These calculated values have been blurred a little, so none is exact

Formula  Space group  System  Theory  Remark  Result
Al2O3  R-3c  +4 state of Ge atom at an interstitial site, corundum  approximate r2SCAN  -  migration enthalpy (in all three dimensions) 3.29 eV
wurtzite AlN  P63mc  V_Al vacancy beside Ge substituting for Al  approximate HSE06  -  ε(-1/-2) referenced to the valence band edge 2.23 eV
monoclinic HfO2  -  Ba on Hf's site next to C on O's site  approximate HSE06  the host may rearrange around Ba_Hf–C_O(+4); Ba_Hf–C_O(+4) may not be converged  energy of the +4/+2 transition above the valence band top 2.16 eV
4H-SiC  P63mc  complex of sulfur in place of one carbon atom and sulfur substituting for carbon  approximate HSE06  -  binding energy with pair and constituents neutral 0.17 eV